Machine-learning estimates for real and hypothetical materials:

When SrCa3Sn2F12 (P2) (at 300 K) is calculated with ML-r²SCAN, the κ_L (isotopically pure) is 1.1 W/(m·K). When CdMg₂S₃ (Fdd2, no. 43) is calculated with ML-r²SCAN+rVV10, the average LTC at 300 K excluding isotope scattering, from r2SCAN Boltzmann transport calculations is 7 W/(m·K). When BaInGaTe4 (P4/nbm) is calculated with ML-r²SCAN, the average LTC at 300 K excluding isotope scattering, from r2SCAN Boltzmann transport calculations is 1.5 W/(m·K). When Mg₃Sn₂Ca₂Tl₂Ge₄Se₁₆ (I-42d, no. 122) (temperature: 300) is calculated with ML-r²SCAN, the average LTC at 300 K excluding isotope scattering, from r2SCAN Boltzmann transport calculations is 0.32 W/(m·K).